Estimated by a model fitted to DFT

Within surrogate r2SCAN+rVV10, the C (0001) (graphite type)/V (110) interface (remark: this method failed its lab check) is found to have a separation work of 1.75 J m-2.